1. rhombohedral MnZnSiO4 in No. 148, (11-20) slab: ML-r²SCAN+U ionization energy 5.8 eV
2. monoclinic CaN3Cl in No. 11, (001) slab: ML-r2SCAN ionization energy 7.0 eV
3. trigonal Zn8Cl2O15 in No. 162, (0001) slab: ML-r2SCAN ionization energy 7.1 eV
4. rhombohedral TiZr3Pb4O12 in No. 161, (11-20) slab: ML-r2SCAN ionization energy 5.5 eV
5. tetragonal Tl2O2Te in No. 139, (112) slab: ML-r²SCAN+rVV10 ionization energy 4.5 eV
6. orthorhombic Th3N4 in No. 62, (100) slab: ML-r2SCAN ionization energy 3.9 eV
7. tetragonal PbSrLi2O4 in No. 121, (001) slab: ML-r2SCAN ionization energy 5.3 eV
8. BeIn2S4 in Imma, (001) surface: ML-r2SCAN ionization energy 6.4 eV
9. Al2Zr2SiO6(BO3)2 in R-3m, (01-18) surface: ML-r2SCAN ionization energy 7.1 eV
10. Al2InGa5N8 in R3, (0001) surface: ML-r2SCAN ionization energy 5.5 eV
11. trigonal Os2Ga2Li2O9 in No. 165, (10-10) slab: ML-r2SCAN ionization energy 5.3 eV
12. triclinic Mn13O7 in No. 2, (001) slab: ML-r²SCAN+U+rVV10 ionization energy 4.3 eV
13. monoclinic ThONH in No. 11, (001) slab: ML-r²SCAN+rVV10 ionization energy 4.1 eV
14. monoclinic VPdKSe4 in No. 12, (001) slab: ML-r²SCAN+rVV10 ionization energy 4.4 eV
15. tetragonal MgPo in No. 129, (001) slab: ML-r²SCAN+rVV10 ionization energy 5.4 eV
16. orthorhombic AlMgBO4 in No. 74, (001) slab: ML-r2SCAN ionization energy 6.8 eV
17. hexagonal Zr2Cu3CsO6 in No. 193, (11-20) slab: ML-r2SCAN ionization energy 4.3 eV
18. orthorhombic MgCaSe2 in No. 31, (110) slab: ML-r²SCAN+rVV10 ionization energy 5.6 eV
19. triclinic TiCs4O4 in No. 2, (100) slab: ML-r2SCAN ionization energy 2.7 eV
20. monoclinic Pm32PN31 in No. 8, (010) slab: ML-r2SCAN (remark: 4f levels left out) ionization energy 2.8 eV
21. Cs2BrCl5 in P21/m, (010) surface: ML-r2SCAN ionization energy 6.5 eV
22. InSi2O7 in P1, (10-1) surface: ML-r2SCAN ionization energy 7.2 eV
23. Cs2LiFeF6 in Fm-3m, (111) surface: ML-r²SCAN+U ionization energy 6.0 eV
24. triclinic Sc5AsSe6 in No. 2, (11-1) slab: ML-r2SCAN ionization energy 5.3 eV
25. monoclinic HfK2Te3 in No. 14, (001) slab: ML-r²SCAN+rVV10 ionization energy 3.9 eV
26. Ge19S22 in Amm2, (001) surface: ML-r²SCAN+rVV10 ionization energy 5.3 eV
27. BeTlH5 in P21, (101) surface: ML-r2SCAN ionization energy 6.4 eV
28. trigonal Mg2SI2 in No. 164, (0001) slab: ML-r²SCAN+rVV10 ionization energy 6.2 eV
29. monoclinic Cr3Lu2Ca2SbO12 in No. 12, (20-3) slab: ML-r2SCAN ionization energy 4.6 eV
30. orthorhombic WTaNaS4 in No. 59, (101) slab: ML-r2SCAN ionization energy 4.3 eV
31. SnGeTe2 in P21/c, (010) surface: ML-r²SCAN+rVV10 ionization energy 4.5 eV